Estimated by a model fitted to DFT

According to ML-estimated HSE06, S on O's site next to Ti on Al's site in θ-Al2O3 has a binding energy evaluated at mid-gap of 0.18 eV.

According to ML-predicted HSE06, the Ag_Cd-As_Te pair in zinc-blende CdTe (remark: shallow levels aren't counted) has a -1/-2 charge-state transition energy above the VBM of 0.69 eV.

At the estimated HSE06 level, As_i in charge state +1 in ZnS (zinc-blende) shows a migration energy of 0.85 eV.

According to estimated HSE06, the B_Zr-Ti_Zr pair in monoclinic ZrO2 (P21/c) (remark: shallow levels aren't counted) has a +3/+2 level relative to the VBM of 0.25 eV.

According to ML-estimated HSE06, the Zn_Ga-Ga_i pair in zinc-blende GaAs (F-43m) (remark: shallow levels aren't counted) has a transition level above valence band (+2/0) of 0.85 eV.

At the ML-HSE06 level, the vanadium interstitial complexed with a carbon self-interstitial in diamond (C) shows a binding energy (positive if they attract) (C_i(0) + vanadium_i(+1) → C_i–vanadium_i(+1)) of 4.74 eV.

At the surrogate HSE06 level, As atom at an interstitial site in charge state -1 in bulk 2H-WS2 shows a rate-limiting migration barrier of 0.99 eV.

According to ML-HSE06, As on O's site next to a vacancy of O in α-quartz SiO2 (remark: shallow levels aren't counted) has a +1/0 level, VBM-referenced of 3.89 eV.

At the ML-r2SCAN level, vacancy-mediated Si diffusion in CaF2 (Fm-3m) (fluorite-type, on Ca's site, paired with a vacancy of Ca, charge 0) shows a migration enthalpy of 2.12 eV.

At the ML-estimated HSE06 level, Ta substituting for Si with a vacant Si site as its nearest neighbour in hafnon, HfSiO4 shows a binding energy of the neutral pair of 4.27 eV.

According to ML-HSE06, the Zn-on-Ga substitution as a nearest neighbour of one Be atom in an interstitial position in β-Ga2O3 has a binding energy with the Fermi level at the conduction band's bottom of 1.08 eV.

At the ML-estimated hybrid DFT (HSE06) level, interstitial N next to interstitial vanadium (V, which isn't a vacancy) in diamond cubic Si (Fd-3m) shows a pairing energy (neutral defects, positive = bound) of 2.41 eV.

According to estimated HSE06, Al substituting for Si in the first coordination shell of Zr occupying one C site in 4H-SiC (P63mc) has a binding energy with pair and constituents neutral of 1.96 eV.

At the surrogate HSE06 level, the nearest-neighbour configuration of the Ge-on-Sn substitution and one Be atom in place of a host Sn atom in litharge-type SnO shows a binding energy (Fermi level at the conduction band's bottom) of -0.04 eV.

According to estimated HSE06, the 1NN complex of one Y atom in place of a host Al atom with interstitial O in wurtzite AlN (P63mc) (remark: shallow levels aren't counted) has a thermodynamic charge transition level (+1/0) from the valence band of 0.47 eV.

According to ML-HSE06, the 1NN complex of the Li-on-Hf substitution with Si occupying one Hf site in Hf0.5Zr0.5O2 in hafnia's polar orthorhombic form, with Hf and Zr in alternate (001) planes (remark: shallow levels aren't counted) has a thermodynamic charge transition level (-3/-5) from the valence band of 5.52 eV.

At the ML-HSE06 hybrid DFT level, an indium dopant on a zinc site paired with vanadium in an interstitial position in wurtzite zinc oxide (P6₃mc) (remark: shallow levels aren't counted) shows a transition level above valence band (+4/+3) of 0.74 eV.

At the ML-r2SCAN level, substitutional Ta on the Ga sublattice diffusing with a Ga vacancy in charge state -1 in wurtzite GaN shows an activation energy for migration of 2.66 eV.

At the ML-HSE06 level, a single Au atom replacing Ge with a single Ga atom replacing Ge as its nearest neighbour in α-Ge (remark: shallow levels aren't counted) shows a location of ε(-1/-2) above the valence band edge of 0.51 eV.

According to ML-predicted HSE06, Te on O's site next to interstitial H in rutile TiO2 (P42/mnm) (remark: shallow levels aren't counted) has a (+1/0) level measured from the valence band maximum of 3.3 eV.

At the estimated HSE06 level, Zr on Al's site next to a vacancy of Al in rhombohedral LaAlO3 shows a binding energy for Zr_Al(+1) + v_Al(0) → Zr_Al–v_Al(+1) of 0.33 eV.

At the ML-HSE06 level, a Mo atom occupying a B site beside F replacing a N atom in h-BN (P63/mmc) (remark: shallow levels aren't counted) shows a location of ε(-2/-3) above the valence band edge of 5.53 eV.

At the estimated HSE06 level, a single Ta atom replacing Al next to a single Sr atom replacing Al in zinc-blende AlAs shows a binding energy (positive if they attract) (Sr_Al(-1) + Ta_Al(0) → Sr_Al–Ta_Al(-1)) of 0.12 eV.

At the ML-estimated HSE06 level, interstitial chromium diffusion in HfO2 (P21/c) (monoclinic, charge 0) shows a migration barrier of 2.51 eV.

At the ML-estimated HSE06 level, a complex of Be substituting for Ga and a single Ba atom replacing Ga at nearest-neighbour separation in In0.5Ga0.5As, with In and Ga in alternate (001) planes (the real alloy is mostly random) shows an association energy for Ba_Ga(-1) + Be_Ga(-1) → Ba_Ga–Be_Ga(-2) of 0.04 eV.

At the ML-estimated HSE06 level, the nearest-neighbour pair of the Cl-on-S substitution and the Ge_Mo substitutional defect in 2H-MoS2 (P63/mmc) shows a charge-neutral pair binding energy of 1.46 eV.

According to estimated HSE06, substitutional Al on the Ge sublattice paired with Ti in place of one Ge atom in rutile GeO2 has a reaction energy gain for Al_Ge(-1) + Ti_Ge(0) → Al_Ge–Ti_Ge(-1) of 0.03 eV.

According to ML-estimated HSE06, substitutional Li on the Sr site and Zr at a site normally held by Sr on neighbouring sites in tetragonal SrTiO3 has a stabilization energy of the pair in Li_Sr(-1) + Zr_Sr(+1) → Li_Sr–Zr_Sr(0) of -0.01 eV.

According to ML-predicted HSE06, the B_La-Hf_La complex in hexagonal La2O3 (remark: shallow levels aren't counted) has a E(+3/+2) − E_VBM of 0.48 eV.

According to ML-estimated r2SCAN, S_Ti–V_Ti pair in TiC (Fm-3m) (rock-salt) has a kinetic barrier to long-range diffusion of 4.95 eV.

According to ML-HSE06, the Al_Sn-Y_Sn pair in cassiterite (SnO2) (remark: shallow levels aren't counted) has a +1/0 level, VBM-referenced of 0.41 eV.

At the ML-r2SCAN level, titanium migration by the vacancy mechanism in ZnSe (F-43m) (zinc-blende, on Zn's site, paired with a vacancy of Zn, charge -3) shows a long-range migration barrier of 1.56 eV.